Estimates for ideal, clean interfaces

## P-6m2 WC(10-10) on P3121 GeO2(10-11)
surrogate r2SCAN+rVV10 results
remark: this method failed a lab check: work of separation
interface separation energy: 1.78 J/m²

## HgIn(011̄2) (R3̄m) grown on HfRu(100) (Pm3̄m)
surrogate r2SCAN+rVV10 results
interface separation energy: 3.08 J/m²

## silver(111)–VSi-terminated trivanadium silicide (001) interface
surrogate r2SCAN+rVV10 results
remark: this method has passed no lab check, and failed one on pairs that react
work of interfacial separation per unit area: 2.61 J/m²

## actinium oxide (011̄1) (P3̄m1) grown on AgYTe₂(101) (P4̄2₁m)
surrogate r2SCAN+rVV10 results
interface separation energy: 1.13 J/m²

## Nb₂AlC(101̄0) (P6₃/mmc) grown on NbIr₃(110) (Pm3̄m)
surrogate r2SCAN+rVV10 results
interface separation energy: 3.44 J/m²

## hafnium diboride (0001) (P6/mmm) grown on rubidium fluoride (100) (Fm3̄m)
surrogate r2SCAN+rVV10 results
remark: this method failed a lab check: work of separation
interface separation energy: 0.7 J/m²

## Im-3m Cr(110) on Pnnm CuSe2(101)
surrogate r2SCAN+rVV10 results
interface separation energy: 3.56 J/m²

## Fm-3m Rh(100) on P63/mmc PtSn(10-11)
surrogate r2SCAN+rVV10 results
interface separation energy: 3.54 J/m²